Surrogate-model predictions

β-Si3N4, C atom occupying a N site paired with a Be atom at an interstitial site
functional: estimated HSE06
remark: shallow levels aren't counted
energy of the +1/-1 transition above the valence band top: 4.4 eV

monoclinic HfO2 [P21/c], nearest-neighbor pair of a La_Hf substitution and Cd replacing a Hf atom
functional: ML-estimated HSE06
remark: shallow levels aren't counted
transition level for 0/-1 relative to the VBM: 0.87 eV

ZnTe [F-43m], Re_Zn-Sb_Zn pair
functional: ML-predicted HSE06
remark: shallow levels aren't counted
thermodynamic 0/-1 level above the valence band: 1.55 eV

bixbyite In2O3, Li on In's site next to S on O's site
functional: ML-estimated HSE06
remark: shallow levels aren't counted
ε(+5/+4) referenced to the valence band edge: 0.81 eV

wurtzite GaN, Ga_i defect and one La atom in place of a host Ga atom on neighbouring sites
functional: ML-predicted HSE06
remark: shallow levels aren't counted
transition level above valence band (+3/+1): 2.25 eV

diamond, B_C substitution paired with interstitial Cu
functional: estimated HSE06
remark: shallow levels aren't counted
ε(0/-1) − E_V: 4.76 eV

cubic Y2O3 [Ia-3], Cl_O-Cl_O pair
functional: ML-estimated HSE06
remark: shallow levels aren't counted
position of the -1/-2 level above the VBM: 5.65 eV

rhombohedral LaAlO3, Ti_La-W_La pair
functional: estimated HSE06
remark: shallow levels aren't counted
transition level above valence band (0/-1): 4.41 eV